Estimates for ideal, clean interfaces

1. W2C (010) on a MoP2 (021) substrate: ML-estimated r2SCAN+rVV10 ideal work of separation 3.41 J m-2